LaZn5 on 3C-SiC(001)
functional: ML-r²SCAN with HSE06 band edges
remark: this method failed a lab check
Schottky barrier Φn: 0.46 eV

ScCu/InAlP2 (001)
functional: ML-r²SCAN with HSE06 band edges
remark: this method failed a lab check
Schottky barrier Φn: 0.80 eV

Au2Bi/ZnO (10-10)
functional: ML-r²SCAN with HSE06 band edges
remark: this method failed a lab check
Schottky barrier Φn: 0.05 eV

HfRu/CdS (10-10)
functional: ML-r²SCAN with HSE06 band edges
remark: this method failed a lab check
Schottky barrier Φn: 0.08 eV

PtSn2 on O-terminated diamond(111)
functional: ML-r²SCAN with HSE06 band edges
remark: this method failed a lab check
Schottky barrier Φn: 4.17 eV

YCu5/CdS (10-10)
functional: ML-r²SCAN with HSE06 band edges
remark: this method failed a lab check
Schottky barrier Φn: -0.05 eV

ReSi/CdS (10-10)
functional: ML-r²SCAN with HSE06 band edges
remark: this method failed a lab check
Schottky barrier Φn: 0.30 eV

HfIr3/diamond (110)
functional: ML-r²SCAN with HSE06 band edges
remark: this method failed a lab check
Schottky barrier Φn: 4.30 eV

InBi/GaN (10-10)
functional: ML-r²SCAN with HSE06 band edges
remark: this method failed a lab check
Schottky barrier Φn: 1.09 eV

AuAl2 on Si(001), with segregated Au
functional: ML-r²SCAN with HSE06 band edges
remark: this method failed a lab check
Schottky barrier Φn: 0.63 eV

HfN/AlGaN2 (000-1)
functional: ML-r²SCAN with HSE06 band edges
remark: this method failed a lab check
Schottky barrier Φn: 1.91 eV

Cu2Sb/O-terminated diamond (111)
functional: ML-r²SCAN with HSE06 band edges
remark: this method failed a lab check
Schottky barrier Φn: 4.10 eV